Within ML-HSE06 hybrid DFT, a (101) slab of AgCrHfS4 (Imma) (from the bulk band edges) is found to have an electron affinity (EA) of 3.62 eV.